Surrogate-model predictions

{"compound": "2H-MoS2", "space_group": "P63/mmc", "system": "Nb on Mo's site next to interstitial Li", "method": "estimated hybrid DFT (HSE06)", "binding energy (positive if they attract) (between neutral defects) [eV]": 1.81}
{"compound": "GaN", "system": "Be-Y pair (BeGa–YGa)", "method": "surrogate hybrid DFT (HSE06)", "binding energy (positive if they attract) (Fermi level at the conduction band's bottom) [eV]": 0.2}